# A fitted model's guesses for real and hypothetical materials (not calculations)

Cu1 La2 Ti4 V12 (space group F-43m, #216) by ML-DFT (r2SCAN) → predicted bandgap 0.00 eV